monoclinic C2SbTa4Te (Cc, monoclinic) was studied in ML-r2SCAN meta-GGA, where its states at the Fermi level equals 0.359 per eV per atom.